Output of a DFT surrogate for materials that may not exist (not calculations)

1. cubic MgAu(100) covered by cubic KBr(100): ML-r²SCAN+rVV10 shortest film–substrate distance 2.9 Å
2. cubic NaBr(110) covered by orthorhombic SrN6(011): ML-r²SCAN+rVV10 shortest film–substrate distance 2.5 Å
3. cubic CdTe(110) covered by β-Ta2N(10-10): ML-r²SCAN+rVV10 shortest film–substrate distance 2.6 Å
4. F-43m ZnTe(100) on P42/nmc ZrO2(100): ML-r²SCAN+rVV10 shortest film–substrate distance 1.9 Å
5. Cmce Ga(111) on P213 RuSn(110): ML-r²SCAN+rVV10 shortest film–substrate distance 2.5 Å
6. β-Mn-type Mo3Al2C(110) covered by cubic TaN(100): ML-r²SCAN+rVV10 shortest film–substrate distance 2.0 Å
7. orthorhombic PdGe(101) covered by ζ-Fe2N-type W2C(010): ML-r²SCAN+rVV10 shortest film–substrate distance 2.1 Å
8. orthorhombic NbB(010) covered by cubic SrTl(100): ML-r²SCAN+rVV10 shortest film–substrate distance 2.8 Å